Surrogate-model predictions (not simulated directly)

| crystal | space group | method | bulk modulus B0 [GPa] |
|---|---|---|---|
| BaAl3H11 | P-1 | ML-r2SCAN | 16.5 |